Neural-network predictions for materials that may not exist

Formula; Symmetry; System; Method; E_vac − E_VBM [eV]
Sr2CoVO6 (10-1); #14; from the bulk band edges; ML-hybrid DFT (HSE06); 7.26
Na6WN4; P63mc; (10-10) surface, from the bulk band edges; ML-hybrid DFT (HSE06); 2.74
CsMgAlF6 (130); #74; from the bulk band edges; ML-hybrid DFT (HSE06); 10.27
Si2BAs; I-42d; (101) surface, from the bulk band edges; ML-hybrid DFT (HSE06); 5.13
YO(OH); P21/m; (001) surface, from the bulk band edges; ML-hybrid DFT (HSE06); 5.47
KAgSeO4 (01-12); #164; from the bulk band edges; ML-hybrid DFT (HSE06); 7.15
Cs2HgCl2F2 (103); #139; from the bulk band edges; ML-r2SCAN+rVV10; 6.21
BrMgMnF6 (010); #15; from the bulk band edges; ML-r2SCAN+U; 7.85
AgSbO2(OH)2 (100); #14; from the bulk band edges; ML-hybrid DFT (HSE06); 6.38
KHSi2O5 (102); #62; from the bulk band edges; ML-hybrid DFT (HSE06); 7.68
Ba2ZnS3 (101); #62; from the bulk band edges; ML-r2SCAN+rVV10; 4.31
CaMn(SO4)2 (11-20); #148; from the bulk band edges; ML-hybrid DFT (HSE06); 8.19
Ba4PtTaO8 (201); #65; from the bulk band edges; ML-DFT (r2SCAN); 2.98
AlSi5B23 (010); #8; from the bulk band edges; ML-hybrid DFT (HSE06); 5.52
KCoNb2O7 (100); #26; from the bulk band edges; ML-DFT (r2SCAN); 4.82
LaNbO4 (112); #88; from the bulk band edges; ML-DFT (r2SCAN); 7.37